Learned estimates of DFT results for known or invented materials (not first-principles results):

With ML-r2SCAN+rVV10, we obtain for O10H16BrTe3 (space group #9) a mean electron effective mass of 6.6 m_e.
Calculations on CdLiKTe2 (space group #156) with ML-r2SCAN+rVV10 yield a mean electron effective mass of 0.170 m_e.
With ML-r2SCAN+rVV10, we obtain for TiHSI (space group R3m) a mean electron effective mass of 1.30 m_e.
With ML-r2SCAN, we obtain for Na5TaO5 (space group C2/c) a mean electron effective mass of 0.52 m_e.
Calculations on ScCs2F5 (space group #123) with ML-r2SCAN+U yield a mean electron effective mass of 2.67 m_e.
With ML-r2SCAN+rVV10, we obtain for C2H6P2S6 (space group P21/c) a mean electron effective mass of 1.60 m_e.
Calculations on Na5PPo (space group #123) with ML-r2SCAN+rVV10 yield a mean electron effective mass of 0.142 m_e.
With ML-r2SCAN+rVV10, we obtain for VCoTe2O8 (space group #14) a mean electron effective mass of 9.1 m_e.
With ML-r2SCAN, we obtain for M-type TaHoO4 a mean electron effective mass of 1.62 m_e.
Calculations on SnHfTl2S4 (space group #10) with ML-r2SCAN+rVV10 yield a mean electron effective mass of 0.36 m_e.
Calculations on NbRb2I2Cl4 (space group #12) with ML-r2SCAN+rVV10 yield a mean electron effective mass of 3.1 m_e.
Calculations on KNb3O12Se2 (space group #57) with ML-r2SCAN yield a mean electron effective mass of 1.59 m_e.